However they are worded, all statements below give machine-learned estimates of the named method's results, not calculations or measurements. Some random noise has been added.

Note that the ML-predicted hybrid DFT (HSE06) complex binding energy (> 0 is attractive) for neutral pair from neutral constituents for a tellurium-site vacancy next to a lanthanum substitutional on cadmium (V$_\text{Te}$–La$_\text{Cd}$) in cubic cadmium(II) telluride is 0.3 eV.
The ML-predicted hybrid DFT (HSE06) result for the binding energy of the complex (positive = bound) for neutral pair from neutral constituents of B on Ti's site next to Re on Ti's site in anatase TiO2 (I41/amd) is 1.32 eV.
In the case of the N-Li pair (N_O–Li_Ga) in beta-Ga2O3 (C2/m, #12), the binding energy (positive if they attract) (between neutral defects) from ML-predicted hybrid DFT (HSE06) is about 1.4 eV.
ML-predicted hybrid DFT (HSE06) binding energy (positive if they attract) (between neutral defects) for the V(B)-Pt(i) associate in h-boron nitride (P63/mmc): 6.9 eV.
